an ML model of a dielectric-dependent hybrid + spin-orbit coupling predicts that Ba0.5Sr0.5HfO3/LaAl0.5In0.5O3 on PbZr0.5Hf0.5O3(001) (remark: this method failed a lab check) has a valence band offset of Ba0.5Sr0.5HfO3 with respect to LaAl0.5In0.5O3 of -0.40 eV.